Surrogate-model predictions

* rutile titanium dioxide (P42/mnm), F_i migration, q = -1: ML-predicted DFT-HSE06 migration barrier 0.57 eV